formula & symmetry & system & method & remark & result \\
\hline
Ag3V3TaZr7N5 & P4mm, no. 99 & - & ML-r2SCAN & - & bulk modulus K 176 GPa \\
P4/mbm Hf3Ge2(100) on Fm-3m Rb2O(111), fit 3 & - & - & ML-r2SCAN+rVV10 & this method failed a lab check & interface separation energy 1.2 J/m2 \\
actinium cobalt iridium oxide AcCoIrO6 & P312, no. 149 & - & ML-HSE06 & - & estimated bandgap 1.8 eV \\
Zr5Pt2 intermetallic & Cccm, no. 66 & - & ML-r2SCAN & - & bare plasma frequency ωpl 2.5 eV \\
lanthanum indium oxide La3InO & Pm-3m, no. 221 & - & ML-r2SCAN+rVV10, quasi-harmonic to first order & - & r2SCAN-calculated average linear thermal expansivity at T = 300 K 10 ppm/°C \\
SrInAl intermetallic & C2/m, no. 12 & - & ML-r2SCAN & - & bare plasma frequency ωpl 2.7 eV \\
V(SO4)2 & P1 & - & ML-r2SCAN+U & - & formation energy per atom -1.7 eV/atom \\
titanium vanadium silicide TiVSi4 & F222, no. 22 & - & ML-r2SCAN & - & estimated bandgap 0.0 eV \\
Mg2Ni4Ge3Pt3 & Pca2_1, no. 29 & - & ML-r2SCAN & - & estimated bandgap 0.0 eV \\
GaGeTe glass (atomic ratio Ga:Ge:Te = 7:41:52) & - & - & ML-r2SCAN+rVV10 & a learned potential made the glass & mass density 5.5 g/cc \\
strontium tantalum nickel sulfide Sr2TaNiS5 & P2_1, no. 4 & vacant nickel site & ML-r2SCAN with HSE06 band edges & further charges may be stable & acceptor ionization energy (0/−) 0.6 eV \\
Ba3Np3Ni10Ge2O28 & P-1 & - & ML-r2SCAN & - & static εr 15 \\
NiSi2(111)/1L-GaTe junction & - & - & ML-r2SCAN+rVV10 & - & work of separation without relaxation 0.3 J/m2 \\
Co2MgB2H14 & Fd-3m, no. 227 & - & ML-HSE06 & - & estimated bandgap 4.3 eV \\
TiAl2Ir4Rh4 intermetallic & Pmm2, no. 25 & - & ML-r2SCAN & - & bulk modulus K 272 GPa \\
Mg2Cu3SbO6 & R-3c, no. 167 & - & ML-r2SCAN+rVV10 & - & average electron effective mass 0.6 mₑ \\
zirconium aluminum carbide Zr10Al9C16 & P6_3mc, no. 186 & - & ML-r2SCAN, quasi-harmonic to first order & - & r2SCAN-calculated average linear thermal expansivity at T = 300 K 6 ppm/°C \\
Hf4PdCu intermetallic & Cmmm, no. 65 & Hf_Pd + Pd_Hf antisite pair, charge: 0 & ML-r2SCAN & - & E_f (close antisite pair) 1.6 eV \\
In2ZnAl2As4S & P2_1, no. 4 & - & ML-r2SCAN+rVV10 & - & bulk modulus K 67 GPa \\
Si20.8Al15.7La2.7O43.7N17 glass & - & - & ML-r2SCAN with HSE06's shift & a learned potential made the glass; this method failed a lab check & estimated Tauc band gap 5.5 eV \\
PbF2(110)/InGaP2(100) [zincblende (110)] stack & - & - & ML-r2SCAN+rVV10 & this method failed a lab check & interface separation energy 1.0 J/m2 \\
Ca4HfRu3O12 & Pmm2 & (111) surface & ML-r2SCAN & - & surface energy γ 1.5 J/m2 \\
ZrRh3/CdS(0001) contact & - & - & ML-r2SCAN & - & areal energy density of the interface 0.1 J/m2 \\
K18.5Si16.7B8.8O55.9 glass & - & - & ML-r2SCAN+rVV10 & a learned potential made the glass & formation energy per atom (E_form) -2.6 eV/atom \\